Rough figures, taken from calculations and perturbed at random.

For the two-dimensional migration barrier ΔEm in the (0 0 1) plane (upper limit) for N migration by the interstitial mechanism in HfZrO4 (Pc, ordered ferroelectric, charge +3), the approximate r²SCAN value is about 1.01 eV.
The predicted upper limit of the migration energy for three-dimensional diffusion for H diffusing interstitially in polar orthorhombic HfO₂ (Pca2₁, 1+ charge state), using approximate r²SCAN, is about 1.25 eV.
Going by approximate r²SCAN, the upper limit of the migration energy for three-dimensional diffusion for Cr migration by the vacancy mechanism in Ti (P63/mmc, hcp, on Ti's site, paired with a vacancy of Ti) should be about 0.9 eV.
For the upper limit of the migration energy for three-dimensional diffusion of Cl diffusing interstitially in ordered zincblende InGaAs₂ (P4̄m2, 1- charge state) (remark: The lowest form's or the saddle's largest moves, in the smaller cell and then in HSE06, add up to over 0.8 Å, so HSE06's value is less sure), approximate r²SCAN yields about 0.7 eV.
Result for La migration by the vacancy mechanism in ZrO2 (P21/c, monoclinic, on Zr's site, paired with a vacancy of Zr, charge -5), approximate r²SCAN level, upper limit of the migration energy for three-dimensional diffusion: 3.88 eV.
For reference, the approximate r²SCAN upper limit of the migration energy for three-dimensional diffusion for Pd diffusing interstitially in wurtzite GaN (P6₃mc, 2+ charge state, unpaired electrons: 2) (remark: If the spin changes on the way, to 0 unpaired electrons, the barrier in r2SCAN could be as low as 0.41 eV; If the spin changes on the way, to 0 unpaired electrons, the barrier in HSE06 could be as low as 0.44 eV) is about 0.99 eV.
When Li migration by the interstitial mechanism in SiC (P63mc, 4H, charge +1) is treated with approximate r²SCAN, the upper limit of the migration energy for three-dimensional diffusion is 2.79 eV.
If approximate r²SCAN is used for Mo diffusing interstitially in wurtzite ZnO (P6₃mc, 4+ charge state, unpaired electrons: 2) (remark: In r2SCAN a form with the displaced host atom further from the guest, or the host further rearranged, lies up to 0.8 eV below the lowest compact form), the resulting upper limit of the migration energy for three-dimensional diffusion is about 1.3 eV.
Checked the approximate r²SCAN upper limit of the migration energy for three-dimensional diffusion for Br diffusing interstitially in zircon-type HfSiO₄ (I4₁/amd, 1- charge state) (remark: In r2SCAN a form with the displaced host atom further from the guest, or the host further rearranged, lies up to 1.1 eV below the lowest compact form) and got about 1.16 eV.
When Ag diffusing interstitially in hexagonal La₂O₃ (P3̄m1, 1+ charge state) is treated with approximate r²SCAN, the upper limit of the migration energy for three-dimensional diffusion is about 1.64 eV.
Property: upper limit of the migration energy for three-dimensional diffusion; system: diffusion of the F_O-Va_O complex in θ-Al₂O₃ (C2/m, 3+ charge state) (remark: The guest and the vacancy have formal charges of one sign, so they may repel, and be kept together only by the definition); approximate r²SCAN value: 3.7 eV.
In this work, the upper limit of the migration energy for three-dimensional diffusion for S diffusing interstitially in α-quartz SiO₂ (P3₂21, neutral charge state) at the approximate r²SCAN level is about 1.7 eV.
Applied to N diffusing interstitially in monoclinic ZrO₂ (P2₁/c, 3- charge state) (remark: The r2SCAN search in 96 sites also met a path whose top is at only about 1.2 eV), approximate r²SCAN gives the upper limit of the migration energy for three-dimensional diffusion as 3.01 eV.
If approximate r²SCAN is used for Cu diffusing interstitially in rutile SnO₂ (P4₂/mnm, 1+ charge state), the resulting upper limit of the migration energy for three-dimensional diffusion is about 1.34 eV.
The approximate r²SCAN data give the upper limit of the migration energy for three-dimensional diffusion for diffusion of the As_N-Va_N complex in orthorhombic Si₂N₂O (Cmc2₁, 1+ charge state) (remark: The program warned of excitonic_instability at the lowest form or on the highest hop, so an electronic state may not be the lowest; At the highest saddle the closed shell isn't the lowest electronic state) as 6.35 eV.
Property: upper limit of the migration energy for three-dimensional diffusion; system: Co diffusing interstitially in θ-Al₂O₃ (C2/m, neutral charge state, unpaired electrons: 1); approximate r²SCAN value: 2.28 eV.
System: He diffusing interstitially in hexagonal La₂O₃ (P3̄m1, neutral charge state) (remark: The lowest form's or the saddle's largest moves, in the smaller cell and then in HSE06, add up to over 0.8 Å, so HSE06's value is less sure); functional: approximate r²SCAN; upper limit of the migration energy for three-dimensional diffusion: about 2.6 eV.
Modelling S diffusing interstitially in ordered crystalline InGaZnO₄ (P2/m, neutral charge state) with approximate r²SCAN, one finds that the upper limit of the migration energy for three-dimensional diffusion is 1.91 eV.
